Neural-network predictions

We ran ML-r2SCAN with hybrid band edges on the a-GaScO$_{3}$/3C-SiC heterojunction (remark: a learned potential made the glass; this method failed a lab check) and found that its conduction band lineup (GaScO$_{3}$ measured from 3C-SiC) is 1.58 eV.
When As1 Ga3 S3 in Pc, #7 is calculated with ML-r2SCAN+rVV10, the effective mass (holes) is 0.89 m0.
When glassy Zr$_{0.43}$Al$_{0.33}$Hf$_{0.24}$O$_{1.835}$ is calculated with ML-r2SCAN+rVV10 (remark: a learned potential made the glass), the density is 5.94 g/cm3.
We ran ML-r2SCAN on Ag2 F6 Pd1 in P321, #150 and found that its estimated band gap E$_{g}$ is 1.15 eV.
We ran ML-DD-RSH-CAM on a N-on-In antisite defect in ordered In$_{0.5}$Al$_{0.5}$N in I$\bar{4}$2d, #122 (remark: further charges may be stable) and found that its (0/-) acceptor level above the valence band is 2.58 eV.
When ordered Sr$_{3}$Sn$_{0.6}$Ge$_{0.4}$Se$_{1.6}$S$_{2.4}$ in P2$_{1}$2$_{1}$2$_{1}$, #19 is calculated with ML-r2SCAN, the static dielectric constant is 16.0.
We ran ML-r2SCAN with hybrid band edges on the a-B$_{0.5}$Dy$_{0.5}$O$_{1.09}$N$_{0.27}$/4H-SiC heterojunction (remark: a learned potential made the glass; this method failed a lab check; 4f levels left out) and found that its conduction band lineup (B$_{0.5}$Dy$_{0.5}$O$_{1.09}$N$_{0.27}$ measured from 4H-SiC) is 1.08 eV.
When TiRe on GaN(000$\bar{1}$) is calculated with ML-r2SCAN with HSE06 band edges (remark: this method failed a lab check), the E$_{c}$ − E$_{F}$ at the interface is 0.89 eV.